Surrogate-model predictions

Calculations on the PdTe(0001)/ε-GaSe(0001) interface with ML-predicted r²SCAN+rVV10 (remark: this method failed a lab check: work of separation) yield an ideal work of separation (W_sep) of 0.3 J/m². With ML-predicted r²SCAN+rVV10, we obtain for the Cu(110)/Nb₆C₅(110) interface an ideal work of separation (W_sep) of 3.7 J/m².